Properties predicted by machine learning for real and hypothetical materials (not first-principles results):

ML-r2SCAN+rVV10 predicts that SiMnS3 (P21/m) (at 300 K) has a κ_L (isotopically pure) of 4.8 W/(m·K). ML-r2SCAN+rVV10 with HSE06 band edges predicts that monolayer phosphorene/In(101) (remark: this method failed a lab check) has a Schottky barrier height for electrons of 0.33 eV.